Crystal, Symmetry, Functional, ab-plane effective electron mass [m₀]
tetragonal Be2Fr3Cl7, No. 139, ML-r2SCAN+rVV10, 0.39
LiCa3NbO6, R-3c, ML-r2SCAN, 2.11
tetragonal Li2KAsO4, No. 121, ML-r2SCAN, 0.56
rhombohedral IrCaBa3O6, No. 167, ML-r2SCAN, 5.9
hexagonal Tl3SSe3F, No. 176, ML-r2SCAN, 0.46
RbTlCdF4, I4mm, ML-r2SCAN, 0.66
trigonal CdTlAlF4, No. 156, ML-r2SCAN, 0.44
trigonal HgBiRbBr6, No. 149, ML-r2SCAN+rVV10, 0.86
hexagonal GaCoDy3O7, No. 173, ML-r2SCAN, 8.2
CaMnTeO6, P312, ML-r2SCAN+U, 5.5
tetragonal K2VO8Ta2, No. 100, ML-r2SCAN+U, 1.59
tetragonal GaFeSeO6, No. 102, ML-r2SCAN+U, 0.89
Fr3CsSn2I2Cl6, R-3m, ML-r2SCAN+rVV10, 0.30
rhombohedral Pa4SeS3Br4O4, No. 160, ML-r2SCAN+rVV10, 8.2
NiMn(BO3)2, R-3, ML-r2SCAN+U, 4.8
rhombohedral cesium hexafluoroarsenate, No. 166, ML-r2SCAN, 0.92